The (010) surface plane of CdIr2Se4 in P1, triclinic (from the bulk band edges) was studied in ML-r²SCAN, where its electron affinity equals 4.4 eV.
The (210) surface of Sr6ZrO8 in Fm-3m (from the bulk band edges) was studied in ML-r²SCAN, where its electron affinity equals 0.2 eV.
Within ML-HSE06, the (010) surface plane of Cs2UF6 in Cmcm, orthorhombic (from the bulk band edges) is found to have an electron affinity of 1.4 eV.
The (01-11) surface plane of Pr2O2S in P-3m1, trigonal (from the bulk band edges) was studied in ML-r²SCAN (remark: 4f levels left out), where its electron affinity equals 2.2 eV.
The (10-1) surface of Rb2ZnI4 in P21/m (from the bulk band edges) was studied in ML-HSE06, where its electron affinity equals 1.9 eV.
The (10-10) surface plane of MgHfSe3 in P6_322, hexagonal (from the bulk band edges) was studied in ML-r²SCAN, where its electron affinity equals 4.7 eV.
Within ML-HSE06, the (001) surface plane of Hf2NbO2(SeO3)2Cl in P2_1, monoclinic (from the bulk band edges) is found to have an electron affinity of 4.5 eV.
The (100) surface plane of Mg6MnSe8 in Fm-3m, cubic (from the bulk band edges) was studied in ML-HSE06, where its electron affinity equals 4.8 eV.
The (101) surface plane of SrGeN2 in I-42d, tetragonal (from the bulk band edges) was studied in ML-HSE06, where its electron affinity equals -0.2 eV.
Within ML-r²SCAN, the (111) surface plane of La9Al15In4C8S26 in P-1, triclinic (from the bulk band edges) is found to have an electron affinity of 3.2 eV.
Within ML-HSE06, the (010) surface plane of Na3NbO4 in P2/c, monoclinic (from the bulk band edges) is found to have an electron affinity of 0.7 eV.
The (102) surface plane of ScGaO3 in P1, triclinic (from the bulk band edges) was studied in ML-r²SCAN, where its electron affinity equals 2.7 eV.
The (011) surface plane of C6H12N2O6P2Zn2 in P2_1/c, monoclinic (from the bulk band edges) was studied in ML-r2SCAN+rVV10, where its electron affinity equals 0.8 eV.
Within ML-HSE06, the (110) surface plane of Be2ZnPo3 in Fdd2, orthorhombic (from the bulk band edges) is found to have an electron affinity of 3.1 eV.
The (100) surface plane of Cd2UO5 in C2/c, monoclinic (from the bulk band edges) was studied in ML-r²SCAN, where its electron affinity equals 4.0 eV.
Within ML-r2SCAN+U, the (110) surface plane of TlInHP3O10 in C2/c, monoclinic (from the bulk band edges) is found to have an electron affinity of 3.2 eV.
Within ML-HSE06, the (010) surface plane of CaCuAsO4 in Imma, orthorhombic (from the bulk band edges) is found to have an electron affinity of 3.1 eV.
Within ML-r2SCAN+rVV10, the (100) surface plane of TlPrTe4 in P4/nbm, tetragonal (from the bulk band edges) (remark: 4f levels left out) is found to have an electron affinity of 4.2 eV.
Within ML-HSE06, the (001) surface plane of RbInSiHSe4 in I4/m, tetragonal (from the bulk band edges) is found to have an electron affinity of 3.0 eV.
The (10-1) surface plane of Sn2H3CePO3Br2 in P-1, triclinic (from the bulk band edges) was studied in ML-r2SCAN+rVV10, where its electron affinity equals 4.1 eV.
The (101) surface plane of GeP2S8 in P-4n2, tetragonal (from the bulk band edges) was studied in ML-r²SCAN, where its electron affinity equals 4.2 eV.
The (10-2) surface plane of monoclinic LaSc3(BO3)4 in C2/c, monoclinic (from the bulk band edges) was studied in ML-r²SCAN, where its electron affinity equals 2.0 eV.
Within ML-HSE06, the (010) surface plane of Ca2Ta2O7 in Cmc2_1, orthorhombic (from the bulk band edges) is found to have an electron affinity of 3.1 eV.
The (01-12) surface of Bi3Mn2Sb3O14 in R-3m (from the bulk band edges) was studied in ML-r2SCAN+U, where its electron affinity equals 2.8 eV.
Within ML-HSE06, the (110) surface plane of ZnCl2 in Fm-3m, cubic (from the bulk band edges) is found to have an electron affinity of 3.3 eV.
Within ML-HSE06, the (010) surface plane of α-BiTaO4 (from the bulk band edges) is found to have an electron affinity of 1.4 eV.
The (130) surface plane of Al3NbO6 in Cmcm, orthorhombic (from the bulk band edges) was studied in ML-r²SCAN, where its electron affinity equals 2.6 eV.
Within ML-r²SCAN, the (10-14) surface plane of Zr8W16O63Te in R3, rhombohedral (from the bulk band edges) is found to have an electron affinity of 4.8 eV.
Within ML-HSE06, the (011) surface plane of Cu2ZrF8 in I222, orthorhombic (from the bulk band edges) is found to have an electron affinity of 5.9 eV.
The (10-1) surface plane of TlWO4 in P2_1/c, monoclinic (from the bulk band edges) was studied in ML-r2SCAN+U, where its electron affinity equals 4.8 eV.
The (01-12) surface plane of Ge3CrO6 in R-3, rhombohedral (from the bulk band edges) was studied in ML-r2SCAN+U, where its electron affinity equals 3.5 eV.
Within ML-HSE06, the (112) surface plane of Ba2SnO2Se2 in I4/mmm, tetragonal (from the bulk band edges) is found to have an electron affinity of 4.0 eV.